Surrogate-model predictions

P4/mmm Sr2Nb5O9(001) on Pm-3m LaAlO3(110) by ML-r2SCAN+rVV10 (remark: this method failed a lab check: work of separation) => work of separation 1.38 J/m²
film of La(001) on Sn-ended Zr<sub>2</sub>SnC(0001) by ML-r2SCAN+rVV10 (remark: this method has passed no lab check, and failed one on pairs that react) => work of separation 2.7 J/m²
I-42d CuAlSe2(110) on P63/mmc LiO(11-20) by ML-r2SCAN+rVV10 => work of separation 0.9 J/m²
Sc<sub>4</sub>C<sub>3</sub>(100) (I-43d) covered by YB<sub>4</sub>(001) (P4/mbm) by ML-r2SCAN+rVV10 (remark: this method failed a lab check: work of separation) => work of separation 4.25 J/m²
RuAl(110) (Pm-3m) covered by Fe<sub>3</sub>C(110) (Pnma) by ML-r2SCAN+rVV10 => work of separation 3.86 J/m²
Pnma TiSi(110) on Immm RbO(001) by ML-r2SCAN+rVV10 (remark: this method failed a lab check: work of separation) => work of separation 0.36 J/m²
C(110) (Fd-3m) covered by BeSe(100) (F-43m) by ML-r2SCAN+rVV10 => work of separation 1 J/m²
film of Pb(001) on AlF<sub>3</sub>(10−10) by ML-r2SCAN+rVV10 (remark: this method failed a lab check: a work of adhesion's change between two substrates) => work of separation 0.22 J/m²
Pm-3m ScAl3(110) on Fm-3m Li2O(111) by ML-r2SCAN+rVV10 (remark: this method failed a lab check: work of separation) => work of separation 0.95 J/m²
K<sub>3</sub>Bi(10-10) (P6<sub>3</sub>/mmc) covered by W<sub>2</sub>C(101) (Pbcn) by ML-r2SCAN+rVV10 (remark: this method failed a lab check: work of separation) => work of separation 1.23 J/m²
film of Ca(111) on ThO<sub>2</sub>(111) by ML-r2SCAN+rVV10 (remark: this method failed a lab check: a work of adhesion's change between two substrates) => work of separation 0.98 J/m²
TiGa<sub>3</sub>(101) (I4/mmm) covered by ZrN(100) (Fm-3m) by ML-r2SCAN+rVV10 => work of separation 1.87 J/m²
P63/mmc RhTe(10-11) on R-3m Bi(01-15) by ML-r2SCAN+rVV10 => work of separation 1.3 J/m²
GdNbO<sub>4</sub>(010) (C2/c) covered by RbAgO(110) (I4/mmm) by ML-r2SCAN+rVV10 => work of separation 0.48 J/m²
Fm-3m KH(110) on I4/mcm BaTe2(112) by ML-r2SCAN+rVV10 => work of separation 0.75 J/m²
ScAl<sub>3</sub>(100) (Pm-3m) covered by TiAl(101) (P4/mmm) by ML-r2SCAN+rVV10 => work of separation 3.01 J/m²
NbRu(101) (P4/mmm) covered by YSi<sub>2</sub>(001) (I4<sub>1</sub>/amd) by ML-r2SCAN+rVV10 => work of separation 3.64 J/m²
Cmcm HfGe2(021) on Aem2 Ta3S2(010) by ML-r2SCAN+rVV10 => work of separation 0.46 J/m²
BaMg<sub>2</sub>As<sub>2</sub>(0001) (P-3m1) covered by GaAs(111)A (F-43m) by ML-r2SCAN+rVV10 => work of separation 0.95 J/m²
Pnma Pd3B(110) on Im-3m Ta(110) by ML-r2SCAN+rVV10 => work of separation 4.3 J/m²
Rb<sub>2</sub>PtC<sub>2</sub>(11-20) (P-3m1) covered by Mo<sub>2</sub>C(010) (Pbcn) by ML-r2SCAN+rVV10 (remark: this method failed a lab check: work of separation) => work of separation 1.6 J/m²
TaNi<sub>3</sub>(010) (Pmmn) covered by Sn(110) (I4<sub>1</sub>/amd) by ML-r2SCAN+rVV10 => work of separation 3.57 J/m²
W<sub>5</sub>Si<sub>3</sub>(100) (I4/mcm) covered by WB(001) (I4<sub>1</sub>/amd) by ML-r2SCAN+rVV10 => work of separation 2.99 J/m²
NbTe<sub>2</sub>(20-1) (C2/m) covered by TiSi(210) (Pnma) by ML-r2SCAN+rVV10 => work of separation 0.8 J/m²